| formula | space group | functional | result |
|---|---|---|---|
| MoLa8C3Te4 | R3m, #160 | ML-r2SCAN+rVV10 | volume-normalised absorption cross-section of a small spherical particle in water over 700–1350 nm 5.77 μm²/μm³ |
| POBr | C2, #5 | ML-r2SCAN+rVV10 shifted to the HSE06 gap | constringence 15.5 |
| MoSnSe5 | P3m1, #156 | ML-r2SCAN+rVV10 | DOS at the Fermi level 0.160 per eV per atom |
| Au2ScZr5 | P-4m2, #115 | ML-DFT-r2SCAN | estimated energy gap including spin-orbit interaction 0.00 eV |
| EuZr3Cd2Sb3 | Cmcm | ML-r2SCAN+rVV10 | elastic stiffness constant C12 50 GPa |
| C2H8Li2P8O8 | C2/c, #15 | ML-r2SCAN+rVV10 shifted to the HSE06 gap | direct absorption edge (α = 10 μm⁻¹) 4.96 eV |
| CrAg3Cl2F6 | C2/m, #12 | ML-r2SCAN+U | spin polarisation at the Fermi level 92 % |
| Bi3Sr5F | I4/mcm, #140 | ML-r2SCAN+rVV10 | basal-plane hole effective mass 0.288 m₀ |